Estimates, from a fitted model

Columns: ML-estimated band gap [eV]; ML-estimated heat of formation [eV/atom]
Sr5V3S12F [P63/m] = 1.34, -1.80
Cs2RbSbCl6 = 3.23, -1.75
Ag4Sr(SSe3)2 = 1.39, -0.42
SmSrNaSe3 = 2.93, -2.03
TaAg3S4 = 2.61, -0.54
Sr0.6Ba3.4AlSbO8 = 4.01, -2.94
Si0.999In0.001 = 1.14, -0.07
Ba3EuB3O9 = 3.36, -3.19
Ti0.6Ge0.4O2 = 3.21, -2.74
Cu3PS0.8Se3.2 = 1.56, -0.24
Ba7(AlO3)5 = 5.30, -3.30
Te0.06PbSe0.94 = 0.19, -0.49
TmCrS3 [Pnma] = 1.07, -1.60
Cu2PtO3 = 1.21, -0.72
Li2Ti6S13 = 0.63, -1.47
AgSbSe2O8 = 3.04, -0.92